According to ML-r²SCAN+rVV10 with HSE06 band edges, tetragonal Ba2ZnN2(001)/orthorhombic AlGaN2(110) [wurtzite (10-10)], coincidence cell 2 has a valence offset (film less substrate) of 1.41 eV.

According to ML-r²SCAN+rVV10 with HSE06 band edges, cubic PrN(100)/orthorhombic OsAs2(010) (remark: 4f levels left out) has a valence offset (film less substrate) of 0.67 eV.

According to ML-r²SCAN+rVV10 with HSE06 band edges, Pm-3m BaZrO3(110) on C2/m AlNbO4(001) has a valence offset (film less substrate) of 0.41 eV.

According to ML-r²SCAN+rVV10 with HSE06 band edges, tetragonal CdAs2(100)/hexagonal ZnO(10-10) has a valence offset (film less substrate) of 2.06 eV.

According to ML-r²SCAN+rVV10 with HSE06 band edges, P-1 CaGe2O5(010) on F-43m InP(110) has a valence offset (film less substrate) of -2.98 eV.

At the ML-r²SCAN+rVV10 with HSE06 band edges level, cubic SrF2(110)/cubic SrTiO3(100) shows a valence offset (film less substrate) of -2.87 eV.

According to ML-r²SCAN+rVV10 with HSE06 band edges, cubic Si(100)/tetragonal CdGeAs2(100) has a valence offset (film less substrate) of -0.17 eV.

At the ML-r²SCAN+rVV10 with HSE06 band edges level, Pnma LaYO3(100) on Fm-3m NdN(100) (remark: 4f levels left out) shows a valence offset (film less substrate) of -2.89 eV.